Values estimated by a neural network (not simulated directly)

| compound | space group | case | method | remark | result |
|---|---|---|---|---|---|
| Al<sub>0.49</sub>Hf<sub>0.37</sub>Si<sub>0.14</sub>O<sub>0.7</sub>N<sub>0.7</sub> glass | - | - | ML-r2SCAN meta-GGA | a learned potential made the glass | static dielectric constant 14.4 |
| Hf<sub>0.63</sub>Al<sub>0.37</sub>O<sub>1.58</sub>N<sub>0.16</sub> glass | - | - | ML-r2SCAN meta-GGA | a learned potential made the glass | static dielectric constant 16.3 |
| (100)-oriented ordered TiGe<sub>0.5</sub>Si<sub>1.5</sub> surface | C2 | - | ML-r2SCAN meta-GGA | - | work function 4.11 eV |
| MgRh contact to diamond(110) | - | - | ML-r²SCAN with HSE06 band edges | this method failed a lab check | electron barrier 4.16 eV |
| (001)-oriented LaSb<sub>3</sub>Se<sub>6</sub> surface | P2<sub>1</sub>/m | - | ML-r2SCAN meta-GGA | - | ionization potential 5.60 eV |
| PbHgLu<sub>2</sub>Er<sub>2</sub>O<sub>10</sub> | Cm | T = 300 K | ML-r2SCAN meta-GGA | - | isotopically pure lattice thermal conductivity 4.7 W/(m K) |
| ZnBa<sub>3</sub>O<sub>4</sub> | P6<sub>3</sub>mc | - | ML-HSE06 hybrid DFT | - | predicted band gap 3.63 eV |
| Be<sub>3</sub>SrO<sub>4</sub> | P-62c | - | ML-r2SCAN meta-GGA | - | mean lattice thermal conductivity with one isotope of each element at 300 K by the Boltzmann equation in r2SCAN 9.6 W/(m K) |
| amorphous Lu0.8Ti0.2O1.6 on GaN | - | - | ML-r²SCAN with hybrid band edges | a learned potential made the glass; this method failed a lab check | electron barrier 1.39 eV |
| chalcopyrite AlCuTe<sub>2</sub> | - | Mg<sub>Al</sub> defect, under the most favorable growth conditions for the defect | ML-r²SCAN+rVV10 with HSE06 band edges | further charges may be stable | formation energy with Fermi level in mid gap -0.28 eV |
| (101)-oriented Sn<sub>2</sub>Rh surface | I4/mcm | - | ML-r2SCAN meta-GGA | - | work function 4.42 eV |
| Cr<sub>2</sub>ThHf<sub>6</sub>Y<sub>2</sub>C<sub>8</sub> | P4/mmm | - | ML-r2SCAN meta-GGA | - | resistivity at 300 K 48 μΩ cm |
| sulvanite-type Cu<sub>3</sub>TaTe<sub>4</sub>(100) grown on orthorhombic SrBi<sub>2</sub>Ta<sub>2</sub>O<sub>9</sub>(100) | - | - | ML-r²SCAN+rVV10 with HSE06 band edges | - | valence offset (film less substrate) 2.81 eV |
| amorphous La0.8Sc0.2O1.5 on monolayer WSe2 | - | - | ML-r²SCAN with hybrid band edges | a learned potential made the glass; this method failed a lab check | electron barrier 3.08 eV |
| amorphous Si54Al40Ta6 oxynitride with 27% N | - | - | an ML model of a learned potential | - | density 3.10 g/cm³ |
| Li4Ca4Sb3As | Pmn21 | (100) surface | ML-r²SCAN+rVV10 | - | surface energy 0.86 J/m² |